At the ML-HSE06 level, Sr2HfO4(0 0 1) [I4/mmm] (from the bulk band edges) shows an ionization energy of 5.04 eV.
At the ML-r2SCAN level, Sr2BeSi2O7(1 0 0) [P-42_1m] (from the bulk band edges) shows an ionization energy of 6.70 eV.
According to ML-r2SCAN+rVV10, Cd2SeI2(1 0 0) [Cmc2_1] (from the bulk band edges) has an ionization energy of 6.28 eV.
At the ML-HSE06 level, Sr2Mg3S5(0 1 0) [Cmc2_1] (from the bulk band edges) shows an ionization energy of 6.39 eV.